Output of a DFT surrogate for materials that may not exist (not calculations)

Calculations on a (011̄3)-oriented surface of Ag2 S2 Sr1 (P3̄m1) (from the bulk band edges) with ML-r2SCAN+rVV10 yield an ionization potential of 4.86 eV.
With ML-r²SCAN, we obtain for the dilute limit of Ge doping in C (P6₃/mmc) a heat of solution from its element of 6.06 eV.
Calculations on F6 K1 Nb3 O5 (C2/c) with ML-r2SCANh yield an electronic permittivity of 3.19.
Calculations on Ru with Te in solid solution (600 K) with ML-r²SCAN yield a free energy of segregation to grain boundaries of -1.02 eV.
Calculations on a-Ta–Si–Ba–Nb–O (19.4 at.% Ta, 6.6 at.% Si, 4.1 at.% Ba, 1.2 at.% Nb and 68.8 at.% O) with ML-r²SCAN (remark: a learned potential made the glass) yield a static dielectric constant of 14.2.
With ML-r2SCAN+rVV10 with HSE06 band edges, we obtain for Fm-3m NbN(100) on Fd-3m ZnAl2Se4(111) (remark: this method failed a lab check) an electron barrier of 0.70 eV.
With an ML model of a dielectric-dependent hybrid with spin–orbit coupling, we obtain for the β-Al₀.₇₅Ga₁.₂₅O₃/β-In₂Te₃ heterojunction grown on β-Al₀.₇₅Ga₁.₂₅O₃(2̄01) (remark: this method failed a lab check) an electron barrier from the first layer into the second of -1.26 eV.
Calculations on a dilute Ru solute in Pt (Fm-3m) with ML-r²SCAN yield a heat of solution from its element of -0.08 eV.
Calculations on a-MgBAlOxNy (Mg:B:Al = 65:21:14, O:N = 59:41) with ML-r2SCAN+rVV10 (remark: a learned potential made the glass) yield a density of 2.74 g/cm³.
Calculations on Fm-3m GeTe(100) on P-3m1 SrMg2N2(0001) with ML-r2SCAN+rVV10 with HSE06 band edges yield a valence offset (film less substrate) of 0.92 eV.
Calculations on a (112̄6)-oriented surface of Ba3 Cd1 O4 (R3) with ML-r²SCAN yield a surface energy of 0.59 J/m².
Calculations on Sc3Os on amorphous Al2O3 with 4.5 O/nm² between them with ML-r²SCAN (remark: a learned potential made the glass) yield a unrelaxed work of separation of 3.28 J/m².
Calculations on the (010) surface of TaNb2Ir (Ama2) with ML-r²SCAN yield a work function of 4.13 eV.
With ML-r²SCAN, we obtain for C1 Ge2 Nb8 Ru4 Sn6 (P1) a plasma frequency of 1.70 eV.
Calculations on a FeCo(110) (Pm3̄m)/Ag₂ZnSiO₄(010) (Pc) Schottky contact with ML-r2SCAN+rVV10 with HSE06 band edges (remark: this method failed a lab check) yield an electron barrier of 0.27 eV.
Calculations on a substitutional selenium impurity at the arsenic site in As4 Cd1 Ge1 In2 (I4̄2m) with ML-HSE (remark: further charges may be stable) yield a transition level above valence band (+1/0) of 0.48 eV.